Approximate values from a learned model for materials that may not exist

ML-r2SCAN on a learned potential's paths run on triclinic Sr₄Si₂Ni₅ [P1̄], nickel diffusing interstitially, path: the easiest finished: migration barrier = 0.68 eV
ML-r2SCAN+rVV10 on a learned potential's paths run on zincblende BeTe, beryllium diffusing interstitially, ion charge: 2, path: the easiest finished: migration barrier = 0.30 eV
ML-HSE06 on a learned potential's paths run on monoclinic LaScO₃ [C2/c], oxygen vacancy hopping, ion charge: -2, path: the easiest finished: migration barrier = 0.46 eV
ML-HSE06 on a learned potential's paths run on cubic HgO [Fm3̄m], mercury diffusing interstitially, ion charge: 2, path: the easiest finished: migration barrier = 0.13 eV
ML-r2SCAN+U on a learned potential's paths run on monoclinic Hg₃CrO₂F₆ [C2/m], oxygen vacancy hopping, ion charge: 1, path: the easiest finished: migration barrier = 0.91 eV
ML-r2SCAN on a learned potential's paths run on orthorhombic CaSc₂Ni [Cmcm], nickel vacancy hopping, path: the easiest finished: migration barrier = 1.14 eV
ML-r2SCAN on a learned potential's paths run on perovskite NdScO₃, neodymium vacancy hopping, ion charge: 3, path: the easiest finished: migration barrier = 3.63 eV
ML-HSE06 on a learned potential's paths run on triclinic Sr₂La₃AlIn₁₀O₂₃ [P1], strontium diffusing interstitially, ion charge: 1, path: the easiest finished: migration barrier = 0.81 eV